Approximate values from a learned model for possibly hypothetical materials

SnMgNaKSe4 (#89), at 300 K by ML-r2SCAN+rVV10 -> isotopically pure lattice thermal conductivity 1.40 W m-1 K-1
InZn2AlSi2Sb6 (#14), temperature: 300 by ML-r2SCAN+rVV10 -> κL (avg., isotopically pure, 300 K, r2SCAN-BTE) 9.1 W m-1 K-1
Al6ScY3Li2C8 (#1), temperature: 300 by ML-r2SCAN -> κL (avg., isotopically pure, 300 K, r2SCAN-BTE) 7.6 W m-1 K-1
SnAu2HgSe3S (#4), at 300 K by ML-r2SCAN+rVV10 -> isotopically pure lattice thermal conductivity 0.67 W m-1 K-1
magnesium orthoborate (#1), at 300 K by ML-r2SCAN+rVV10 -> isotopically pure lattice thermal conductivity 9.4 W m-1 K-1
Cu16S7 (#217), at 300 K by ML-r2SCAN -> isotopically pure lattice thermal conductivity 0.54 W m-1 K-1
Al4HgMgS8 (#216), temperature: 300 by ML-r2SCAN -> κL (avg., isotopically pure, 300 K, r2SCAN-BTE) 3.9 W m-1 K-1
W2In2O7 (#2) by ML-r2SCAN -> κL (avg., isotopically pure, 300 K, r2SCAN-BTE) 1.18 W m-1 K-1
SnHfMg2N4 (#42) by ML-r2SCAN -> κL (avg., isotopically pure, 300 K, r2SCAN-BTE) 22.5 W m-1 K-1
Ga4NbO8 (C2/m), at 300 K by ML-r2SCAN -> isotopically pure lattice thermal conductivity 8.6 W m-1 K-1
La12Y4As8Se3S9 (Cc), at 300 K by ML-r2SCAN+rVV10 -> isotopically pure lattice thermal conductivity 2.44 W m-1 K-1
V7Sc2Li21Te31 (#225) by ML-r2SCAN+rVV10 -> κL (avg., isotopically pure, 300 K, r2SCAN-BTE) 0.86 W m-1 K-1
Cd2Zn2MgSb3As (#14), temperature: 300 by ML-r2SCAN -> κL (avg., isotopically pure, 300 K, r2SCAN-BTE) 0.82 W m-1 K-1
Zn3Te2O (#9) by ML-r2SCAN+rVV10 -> κL (avg., isotopically pure, 300 K, r2SCAN-BTE) 5.1 W m-1 K-1
Na4Sb3RuO12 (#148), at 300 K by ML-r2SCAN+U -> isotopically pure lattice thermal conductivity 4.4 W m-1 K-1
Ga3CoNa4O8 (#166), at 300 K by ML-r2SCAN -> isotopically pure lattice thermal conductivity 13.3 W m-1 K-1
NaMgP (C2/c) by ML-r2SCAN+rVV10 -> κL (avg., isotopically pure, 300 K, r2SCAN-BTE) 2.52 W m-1 K-1
Al2Mg3S6 (#146) by ML-r2SCAN+rVV10 -> κL (avg., isotopically pure, 300 K, r2SCAN-BTE) 7.6 W m-1 K-1
Cr5CsS8 (#12), at 300 K by ML-r2SCAN -> isotopically pure lattice thermal conductivity 6.7 W m-1 K-1
yttrium oxytungstate (#150), at 300 K by ML-r2SCAN -> isotopically pure lattice thermal conductivity 2.44 W m-1 K-1
Ca2SiO4 (Pnma), at 300 K by ML-r2SCAN -> isotopically pure lattice thermal conductivity 7.4 W m-1 K-1
MgCaRb2Sb2 (#115), at 300 K by ML-r2SCAN+rVV10 -> isotopically pure lattice thermal conductivity 1.78 W m-1 K-1
Co18O17(O2) (P-3m1), temperature: 300 by ML-r2SCAN -> κL (avg., isotopically pure, 300 K, r2SCAN-BTE) 12.7 W m-1 K-1
ordered BeTe0.5S0.5 (#115), at 300 K by ML-r2SCAN+rVV10 -> isotopically pure lattice thermal conductivity 60 W m-1 K-1
Y4MnGa2TeS9 (P-1), at 300 K by ML-r2SCAN -> isotopically pure lattice thermal conductivity 1.50 W m-1 K-1
Fe2TlRb2O5 (#46), at 300 K by ML-r2SCAN -> isotopically pure lattice thermal conductivity 1.15 W m-1 K-1
AuLiP2 (#9), at 300 K by ML-r2SCAN -> isotopically pure lattice thermal conductivity 3.01 W m-1 K-1
TaGaMnO6 (#102), at 300 K by ML-r2SCAN+U -> isotopically pure lattice thermal conductivity 10.9 W m-1 K-1
Ra3P6O6N8 (#64), at 300 K by ML-r2SCAN -> isotopically pure lattice thermal conductivity 3.3 W m-1 K-1
ZrCdLi2O4 (#31) by ML-r2SCAN -> κL (avg., isotopically pure, 300 K, r2SCAN-BTE) 6.9 W m-1 K-1
PdGeO4 (#12), at 300 K by ML-r2SCAN -> isotopically pure lattice thermal conductivity 63 W m-1 K-1
MgKP (#129) by ML-r2SCAN -> κL (avg., isotopically pure, 300 K, r2SCAN-BTE) 5.1 W m-1 K-1